SrIrBi3 (P-421m, #113) by ML-r2SCAN+rVV10 → maximum Drude plasma frequency 3.19 eV
ScPd14Sn (P63/mcm, #193) by ML-r2SCAN meta-GGA → maximum Drude plasma frequency 3.63 eV